Estimated by a model fitted to DFT

compound & space group & case & functional & remark & result \\
\hline
wurtzite GaN & - & Ag$_{Ga}$–Cd$_{Ga}$ pair & ML-estimated HSE06 & - & binding energy (positive if they attract) (Ag_Ga(+1) + Cd_Ga(0) → Ag_Ga–Cd_Ga(+1)) 0.31 eV \\
corundum Al$_2$O$_3$ & - & Ge$_{i}$ diffusion, q=+2 & ML-predicted r2SCAN & - & migration barrier 2.48 eV \\
alpha-quartz SiO2 & P3221 & P on Si's site next to Se on O's site & ML-predicted HSE06 & - & binding energy (positive if they attract) (Fermi level at mid-gap) 0.36 eV \\
baddeleyite-type HfO$_2$ & - & Sc$_{Hf}$–Mn$_{i}$ pair & ML-predicted HSE06 & shallow levels aren't counted & transition level above valence band (+2/+1) 2.26 eV \\